Learned estimates of DFT results (not simulated directly).

| crystal | space group | case | method | result |
|---|---|---|---|---|
| Cs3GaBi2 | Ibam | at 300 K | ML-r2SCAN+rVV10 | phonon thermal conductivity of the isotopically pure crystal 0.44 W m⁻¹ K⁻¹ |
| Sn (100) deposited on Si3N4 (0001) (α-silicon nitride type) | - | - | ML-r2SCAN+rVV10 with HSE06 band edges | E_c − E_F at the interface 4.04 eV |